Machine-learning estimates for real and hypothetical materials

Crystal; Method; Remark; Valence offset (film less substrate) [eV]
Li₃Sb(100)/cubic C(111) junction, fit 2; ML-r²SCAN+rVV10 with HSE06 band edges; -; 1.1
SrMg₂As₂(0001)/K₂PtCl₄(001) junction; ML-r²SCAN+rVV10 with HSE06 band edges; -; 2.5
cubic CdSe(110)/SrGd₂O₄(100) junction; ML-r²SCAN+rVV10 with HSE06 band edges; 4f levels left out; 0.6
Ge(111)/HfSe₂(0001) junction; ML-r²SCAN+rVV10 with HSE06 band edges; -; 0.6
MgBr₂(0001)/SrO(100) junction; ML-r²SCAN+rVV10 with HSE06 band edges; -; -3.3
MoSe₂(0001)/CsF(100) junction; ML-r²SCAN+rVV10 with HSE06 band edges; -; 1.8
B₆P(101̄1)/rhombohedral Al₂O₃(0001) junction; ML-r²SCAN+rVV10 with HSE06 band edges; -; 1.9
P-3m1 SnSe2(0001) on P63/mmc WSe2(0001), fit 2; ML-r²SCAN+rVV10 with HSE06 band edges; -; -1.0
Ca₄Sb₂O(001)/TlSbTe₂(101̄4) junction; ML-r²SCAN+rVV10 with HSE06 band edges; -; -0.1
Pnma MoO3(100) on P63mc ZnO(10-10); ML-r²SCAN+rVV10 with HSE06 band edges; -; -2.1
K₂O(110)/InPS₄(100) junction; ML-r²SCAN+rVV10 with HSE06 band edges; -; 1.9
CdCN₂(011̄2)/Cs₂ZrCl₆(111) junction; ML-r²SCAN+rVV10 with HSE06 band edges; -; 2.7
CaF₂(111)/CdTe(110) junction; ML-r²SCAN+rVV10 with HSE06 band edges; -; -4.6
NaCl(110)/CuGaS₂(110) junction; ML-r²SCAN+rVV10 with HSE06 band edges; -; -3.3
Sn₂S₃(001)/Ge(111) junction; ML-r²SCAN+rVV10 with HSE06 band edges; -; -0.7
AgAuF₄(100)/LiTa₃O₈(010) junction; ML-r²SCAN+rVV10 with HSE06 band edges; -; 0.4
InN(112̄0)/BaMoO₄(001) junction; ML-r²SCAN+rVV10 with HSE06 band edges; -; 2.6
F-43m GaAs(110) on P4/nmm CaHBr(001); ML-r²SCAN+rVV10 with HSE06 band edges; -; 2.1
Ca₄Bi₂O(001)/Ba₃P₄(110) junction; ML-r²SCAN+rVV10 with HSE06 band edges; -; 0.8
LaN(100)/cubic PbTiO₃(100) junction; ML-r²SCAN+rVV10 with HSE06 band edges; -; 1.1
InSb(111)A/InP(111)B junction; ML-r²SCAN+rVV10 with HSE06 band edges; -; 0.7
R-3m NaYS2(0001) on P-3m1 Ge2Sb2Te5(0001); ML-r²SCAN+rVV10 with HSE06 band edges; -; -0.2
AgScSe₂(0001)/trigonal Si₃N₄(101̄0) junction; ML-r²SCAN+rVV10 with HSE06 band edges; -; 1.2
TmNiSb(110)/CuGaS₂(110) junction; ML-r²SCAN+rVV10 with HSE06 band edges; 4f levels left out; 0.9